Formula	Symmetry	Theory	Curie–Weiss θ [K]
tetragonal Ru₂CoCr	P4/mmm	ML-r2SCAN	-856